Estimated by a model fitted to DFT

Calculations on K at a Hf site next to Mg on the Hf site in monoclinic HfO2 with ML-predicted HSE06 yield a binding energy (positive if they attract) (K_Hf(-1) + Mg_Hf(0) → K_Hf–Mg_Hf(-1)) of 1.77 eV. Calculations on La on Ga's site next to Mo on Ga's site in wurtzite GaN with ML-predicted HSE06 yield a complex binding energy, La_Ga(0) + Mo_Ga(+3) → La_Ga–Mo_Ga(+3) of 0.23 eV. With ML-predicted HSE06, we obtain for the nearest-neighbour pair of F substituting for Si and the Na interstitial in 4H-SiC a binding energy (positive if they attract) (between neutral defects) of 2.87 eV. With ML-predicted HSE06, we obtain for Cl on O's site next to In on Al's site in α-Al2O3 [R-3c] a binding energy (positive if they attract) (Cl_O(+1) + In_Al(0) → Cl_O–In_Al(+1)) of 0.19 eV. With estimated DFT-HSE06, we obtain for a complex of interstitial vanadium and substitutional phosphorus in α-Ge an E_bind for neutral pair from neutral constituents (positive = bound) of 0.45 eV.